Surrogate-model predictions

## α-quartz SiO2 (P3221), Ag on Si's site next to Ga on Si's site
ML-estimated HSE06 results
binding energy at E_F = mid-gap: -0.77 eV

## beta-Si3N4, complex of Zr in place of one Si atom and an O atom at an interstitial site
ML-HSE06 results
binding energy for Zr_Si(0) + O_i(0) → Zr_Si–O_i(0): 0.95 eV

## zinc-blende GaSb (F-43m), single Ag atom replacing Ga in the first coordination shell of an interstitial Mn atom
surrogate HSE06 results
neutral complex dissociation energy: 1.34 eV

## cubic Y2O3 (Ia-3), Cl occupying one O site in the first coordination shell of one Cl atom in place of a host O atom
surrogate HSE06 results
binding energy (positive if they attract) (between neutral defects): 0.57 eV

## BN (F-43m), interstitial Co next to interstitial vanadium (V, which isn't a vacancy)
ML-estimated HSE06 results
binding energy of the complex (Co_i^+ + vanadium_i^+ -> (Co_i-vanadium_i)^2+, positive = bound): 0.27 eV

## monoclinic ZrO2, complex of a chlorine interstitial and a nickel atom at an interstitial site
ML-predicted HSE06 results
complex binding energy with E_F at the conduction band's bottom: 0.31 eV

## α-Al2O3, Be occupying one Al site in the first coordination shell of In at a site normally held by Al
ML-estimated HSE06 results
pair binding energy for a Fermi level at the conduction band's bottom: -0.38 eV

## 2H-MoS2, nearest-neighbour configuration of Ag at a site normally held by Mo and Se at a site normally held by S
ML-predicted HSE06 results
fixed-charge binding energy (q = -2): 0.06 eV

## C (Fd-3m), In_C-Na_i pair
ML-estimated HSE06 results
energy lowering upon pairing, In_C(0) + Na_i(+1) → In_C–Na_i(+1): 0.95 eV

## zinc-blende BAs, nearest-neighbor pair of barium in place of one boron atom and aluminum substituting for boron
estimated HSE06 results
binding energy at E_F = mid-gap: 0.3 eV

## monoclinic HfO2, Sc occupying one Hf site in the first coordination shell of a single Be interstitial
estimated HSE06 results
complex binding energy, Sc_Hf(-1) + Be_i(+2) → Sc_Hf–Be_i(+1): 0.88 eV

## 3C-SiC (F-43m), Be atom occupying a C site paired with a N interstitial
ML-predicted HSE06 results
pair binding energy for a Fermi level at the valence band's top: 3.46 eV

## diamond-cubic Ge (Fd-3m), first-neighbour pair formed by the Li interstitial and the S-on-Ge substitution
estimated HSE06 results
binding energy with pair and constituents neutral: 0.61 eV

## zinc-blende InP (F-43m), complex of Ag replacing an In atom and an extra, interstitial Fe atom
ML-HSE06 results
association energy for Ag_In(-1) + Fe_i(+1) → Ag_In–Fe_i(0): 1.34 eV

## β-Ga2O3 (C2/m), extra, interstitial manganese atom beside indium on the gallium site
ML-estimated HSE06 results
binding energy for In_Ga(0) + Mn_i(+2) → In_Ga–Mn_i(+2): -0.06 eV

## wurtzite ZnO, nearest-neighbour pair of Cu at a site normally held by Zn and the Cu_Zn substitutional defect
ML-HSE06 results
fixed-charge binding energy for Cu_Zn(0) + Cu_Zn(0) + e⁻ → Cu_Zn–Cu_Zn(-1): 0.22 eV